Crystal, Symmetry, Functional, Estimated band gap [eV]
As2 Se3 Y4, P-3m1, ML-G0W0 with spin-orbit coupling, 1.5
Br1 Cl2 Rb1 Sr1, P4/mbm, ML-HSE, 5.9
lead gallium niobium oxide (Pb₂GaNbO₆), R3, ML-HSE, 3.9
BaUO3, Pnma, ML-HSE, 2.5
ordered Zr₀.₁₂₅Ti₀.₈₇₅O₂, P1, ML-DD-r2SCANH with spin-orbit coupling, 4.3
potassium yttrium actinium oxide (K₄YAc₃O₈), R-3m, ML-DD-r2SCANH with spin-orbit coupling, 5.8
nickel tantalum sulfide (NiTa₄S₈), P6₃/mmc, ML-HSE, 0.0
Ag2 Al1 Sb1 Se4, P1, ML-HSE, 1.5
Au1 La1 Se1 Sr1 Te2, Cmcm, ML-HSE, 1.5
intermetallic MgCu₆Rh₂, C2/m, ML-HSE, 0.0
Br1 Cl15 Mn16 O48, Pm, ML-HSE06+D3, 1.9
As6 Ba10 La2 O8 W1, R3m, ML-HSE, 1.2
palladium germanide (Pd₄Ge), P2/m, ML-HSE, 0.0
intermetallic Fr₃InGa₈, I-4m2, ML-HSE, 0.4
Al1 F1 S1, P4₂/mmc, ML-HSE, 4.0
Ba1 Co3 Ge6 Ir3 Pd5, P1, ML-HSE, 0.0
rubidium aluminum tin selenide (RbAlSnSe₄), I-4, ML-HSE, 2.9
intermetallic La₄BiGa₃, I4/mmm, ML-HSE, 0.0
Se3 Si1 Zn1, R-3, ML-HSE, 2.1
Ge2 O6 Si1, C2/m, ML-HSE, 5.4
zinc gold arsenide (ZnAuAs), P-6m2, ML-HSE, 0.0
Cr6 Ga3 O18 Sc1 Y2, R3, ML-HSE, 4.4
tantalum manganese niobium nitride (Ta₂MnNbN₄), Pbcm, ML-HSE, 0.0
sodium magnesium chloride (Na₂MgCl₄), P1, ML-HSE, 6.4